Ti2NbAl [P2] by ML-r²SCAN -> bulk modulus K 131 GPa
MgTi3O6 [Ia-3], neutral Mg-site vacancy, Mg-rich by ML-r²SCAN -> formation enthalpy 2.38 eV
Y2Pt2S5 [Cmc21], (010) surface, from the bulk band edges by ML-HSE06 -> ionization energy 6.39 eV
film of Cu(111) on LaScO3(010) (orthorhombic perovskite structure) by ML-r²SCAN+rVV10 with HSE06 band edges -> Schottky barrier to the conduction band 3.28 eV
Sr2Ni(3 3 1) surface [Fd-3m] by ML-r²SCAN -> specific surface energy 0.43 J/m^2
BaNb2O6(0 1 0) surface [C2/c], from the bulk band edges by ML-r²SCAN -> ionization energy 6.28 eV
ScMn2Nb2Ge4Mo3 [Pca21] by ML-r²SCAN -> predicted band gap 0.00 eV
Cs4Tl2Ti2O7 [P21/c], neutral Tl-site vacancy, Tl-rich by ML-r²SCAN -> formation enthalpy 2.39 eV
NbN/Si(111) contact by ML-r²SCAN with HSE06 band edges (remark: this method failed a lab check) -> Schottky barrier to the conduction band 0.52 eV
Ta3Ni12Al [P4/mmm] by ML-r²SCAN -> predicted band gap 0.00 eV
Rb9Sr6Lu3P6O38 [P-3m1] by ML-r²SCAN -> electron effective mass m* 2.73 mₑ
SrPd2Sn2(1 1 0) surface [I4/mmm] by ML-r²SCAN -> work function Φ 3.71 eV
a-Y0.7Ti0.3O1.41N0.16 in contact with Ge7Sn by ML-r²SCAN with hybrid band edges (remark: a learned potential made the glass; this method failed a lab check) -> electron barrier height 2.50 eV
TeRhO3(0 0 1) surface [Cmcm] by an ML model of the study of adsorption in HSE06 (starting from r²SCAN+rVV10's structures) -> E_ads of CO (HSE06) -1.28 eV
amorphous Ta2O5-SiO2-Al2O3 (molar ratio 61:30.5:8.5) by ML-r²SCAN with HSE06's shift (remark: a learned potential made the glass; this method failed a lab check) -> predicted Tauc band gap 4.83 eV
Ca5Mg2 [R-3m] by ML-r²SCAN -> formation enthalpy -0.01 eV atom⁻¹